Machine-learning estimates, not calculations

{"formula": "ZrO2", "case": "C on interstitial sites in charge state +4, tetragonal", "xc": "estimated r2SCAN", "hopping barrier for long-range diffusion [eV]": 1.55}
{"formula": "ZrSiO4", "sg": "I41/amd", "case": "interstitial N atoms in the +1 charge state, zircon-type", "xc": "surrogate r2SCAN", "migration energy [eV]": 1.92}
{"formula": "Y2O3", "sg": "Ia-3", "case": "diffusing N interstitials in the +1 charge state, bixbyite", "xc": "ML-predicted r2SCAN", "activation energy for migration [eV]": 1.84}
{"formula": "zinc-blende AlAs", "case": "interstitial Mo in charge state +2", "xc": "ML-predicted r2SCAN", "migration energy [eV]": 1.34}
{"formula": "zinc-blende ZnS", "case": "N(i), q = 0", "xc": "surrogate r2SCAN", "migration barrier [eV]": 1.52}
{"formula": "GaP", "sg": "F-43m", "case": "Se_P-V_P pair with charge +2, zinc-blende", "xc": "ML-estimated HSE06", "migration barrier [eV]": 2.94}
{"formula": "SnO2", "sg": "P42/mnm", "case": "N interstitial [-3], rutile", "xc": "ML-predicted r2SCAN", "diffusion barrier [eV]": 1.44}
{"formula": "Al2O3", "sg": "C2/m", "case": "W migration by the interstitial mechanism, θ-phase, charge +4", "xc": "ML-predicted HSE06", "rate-limiting migration barrier [eV]": 1.93}
{"formula": "TiO2", "sg": "P42/mnm", "case": "Sb interstitial in the -1 charge state, rutile", "xc": "ML-HSE06", "migration barrier [eV]": 1.09}
{"formula": "wurtzite ZnO", "case": "B atom at an interstitial site carrying total charge +1", "xc": "ML-estimated HSE06", "diffusion barrier [eV]": 1.14}
{"formula": "CaF2", "sg": "Fm-3m", "case": "S interstitial in charge state 0, fluorite-type", "xc": "surrogate r2SCAN", "migration enthalpy [eV]": 0.64}
{"formula": "bcc Nb", "case": "Fe substituting Nb and migrating via a Nb vacancy", "xc": "ML-predicted r2SCAN", "migration energy [eV]": 1.06}